Machine-learning estimates, not calculations

We ran surrogate HSE06 on W substituting for Hf paired with an extra, interstitial Fe atom in m-HfO2 and found that its defect-pair binding energy for W_Hf(+2) + Fe_i(+2) → W_Hf–Fe_i(+4) is -0.59 eV.